Machine-learning estimates, not calculations

4H-carborundum, pair made of Al substituting for Si and N in an interstitial position; ML-HSE06; pairing energy (> 0 is attractive) for Al_Si′ + Nᵢ• → (Al_Si-Nᵢ)× 1.03 eV
monoclinic hafnium(IV) oxide, pair made of In substituting for Hf and P substituting for Hf; ML-predicted HSE06 (remark: shallow levels aren't counted); E(0/2−) - E_VBM 4.27 eV